USc$_5$C$_5$ [C2/m] / ML-r²SCAN / mean linear thermal expansion at 300 K: 7 ppm/K
junction between InAs$_{1-x}$Sb$_x$ (x = 0.125) and In$_{0.375}$Al$_{0.5625}$Ga$_{0.0625}$As on a (001) GaAs substrate / ML-HSE06 with spin–orbit coupling (remark: this method failed a lab check) / electron barrier from the first layer into the second: 0.8 eV